# Properties predicted by machine learning for known or invented materials

We ran ML-r2SCAN, from the Fermi surface on the palladium gold hydride PdAu₃H (space group P4/nmm) and found that its average plasma frequency is 6.93 eV.

We ran ML-r2SCAN on the strontium rhodium yttrium germanide Sr₂Rh₄Y₃Ge (space group P4mm) and found that its free-carrier plasma frequency is 2.91 eV.

We ran ML-r2SCAN on Sc₄Hf₂C₃P₃ (space group P4/m) and found that its free-carrier plasma frequency is 3.05 eV.

We ran ML-r2SCAN on intermetallic Ba₃Pd₈Pt (space group R3̄m) and found that its free-carrier plasma frequency is 2.28 eV.

When Pt3CrS4 (space group P-43m) is calculated with ML-r2SCAN, the free-carrier plasma frequency is 2.56 eV.

We ran ML-r2SCAN on the vanadium tungsten boride V₃W₃B₈ (space group Pmm2) and found that its free-carrier plasma frequency is 5.26 eV.

We ran ML-r2SCAN+rVV10 on In₃SeBe₂ (space group Pmc2₁) and found that its free-carrier plasma frequency is 4.78 eV.

When intermetallic LaMn₄Al₈ (space group I4/mmm) is calculated with ML-r2SCAN, the free-carrier plasma frequency is 2.55 eV.